Calculated results with some random noise added

approximate HSE06 gives the first-neighbour pair formed by an interstitial H atom and Hf at a site normally held by Zr in monoclinic ZrO2 a transition level for +1/-1 relative to the VBM of 3.61 eV.

approximate HSE06 predicts that Ca replacing a Ga atom next to Ti substituting for Ga in beta-Ga2O3 (C2/m) (remark: at or just beyond a band edge in HSE06) has a transition level above valence band (0/-1) of 3.63 eV.